Estimated by a model fitted to DFT

crystal, space group, case, method, remark, result
tetragonal SrTiO3, I4/mcm, nearest-neighbour configuration of Al occupying one Ti site and the Ga_Ti substitutional defect, estimated HSE06, shallow levels aren't counted, "0/-2 level, VBM-referenced 0.66 eV"
zinc-blende SiGe, F-43m, "complex of an interstitial H atom and Fe at a site normally held by Si at nearest-neighbour separation, an ordered alloy", ML-predicted HSE06, shallow levels aren't counted, +1/-1 ionization level above the VBM 0.53 eV
zinc-blende AlAs, -, complex of Hf on the Al sublattice and Nb occupying one Al site at nearest-neighbour separation, ML-predicted HSE06, shallow levels aren't counted, thermodynamic charge transition level (0/-1) from the valence band 2.03 eV
wurtzite AlN, -, Mg_Al-P_N complex, ML-HSE06, shallow levels aren't counted, (+2/+1) level measured from the valence band maximum 0.8 eV
HfSiO4, I41/amd, substitutional Ba on the Hf site directly beside the Ba_Hf substitutional defect, surrogate HSE06, shallow levels aren't counted, 0/-2 thermodynamic level (from VBM) 1.67 eV
bulk hexagonal BN, -, N at an interstitial site and one F atom in place of a host N atom side by side, ML-predicted HSE06, shallow levels aren't counted, E(-1/-2) − E_VBM 5.08 eV
α-quartz GeO2, P3121, Ca on Ge's site next to Ga on Ge's site, ML-estimated HSE06, shallow levels aren't counted, energy of the -1/-2 transition above the valence band top 3.14 eV
polar orthorhombic HfO2, -, W occupying one Hf site in the first coordination shell of S on the O sublattice, surrogate HSE06, shallow levels aren't counted, -5/-6 level relative to the VBM 5.9 eV